According to ML-r²SCAN+rVV10, Zr3Pt3Sb4 (space group I-43d) has a bulk modulus B0 of 142 GPa. According to ML-r2SCAN meta-GGA, Hf2Nb2Al3 (space group P6/mmm) has a bulk modulus B0 of 144 GPa. At the ML-r2SCAN meta-GGA level, CaLa2ZrP4 (space group P2/m) shows a bulk modulus B0 of 80 GPa. According to ML-r2SCAN meta-GGA, Pd2P (space group C2) has a bulk modulus B0 of 156 GPa. At the ML-r2SCAN meta-GGA level, HfMn4Ga8 (space group I4/mmm) shows a bulk modulus B0 of 94 GPa. At the ML-r2SCAN meta-GGA level, LaAu3C3 (space group P2/m) shows a bulk modulus B0 of 106 GPa. At the ML-r2SCAN meta-GGA level, Pb2Cu7(AsO4)6 (space group P2_13) shows a bulk modulus B0 of 87 GPa. According to ML-r2SCAN meta-GGA, Sc10In3Sb3 (space group P-62m) has a bulk modulus B0 of 76 GPa. According to ML-r2SCAN meta-GGA, FrCaAsO4 (space group P2_1/m) has a bulk modulus B0 of 34.8 GPa. According to ML-r2SCAN meta-GGA, HgBe7Te8 (space group P-42m) has a bulk modulus B0 of 56 GPa. According to ML-r2SCAN meta-GGA, Ni3CdGe2 (space group P6/mmm) has a bulk modulus B0 of 139 GPa. According to ML-r2SCAN meta-GGA, CeRe4Al2 (space group Cmmm) has a bulk modulus B0 of 179 GPa.